Machine-learning estimates, not calculations

## cubic neodymium hexaboride (111) on a trigonal tin diselenide (0001) substrate
ML-estimated r²SCAN+rVV10 results
remark: this method failed a lab check: work of separation
work of separation per unit area: 0.65 J m-2

## P21212 Pd7Se4(110) on Pnma Ir2Si(001)
ML-estimated r²SCAN+rVV10 results
work of separation per unit area: 2.84 J m-2

## cubic nickel(110) on a trigonal lanthanum oxysulfide (0001) substrate
ML-estimated r²SCAN+rVV10 results
remark: this method failed a lab check: work of separation
work of separation per unit area: 1.85 J m-2

## Cmcm NiB(010) on Pm-3m YbIn(100)
ML-estimated r²SCAN+rVV10 results
work of separation per unit area: 2.51 J m-2